Approximate values from a learned model for possibly hypothetical materials (not simulated directly)

## NiTe2O5 (Pnma)
ML-r2SCAN+U results
589 nm birefringence: 0.144

## CuSF6 (P-1)
ML-r2SCAN shifted to the HSE06 gap results
589 nm birefringence: 0.27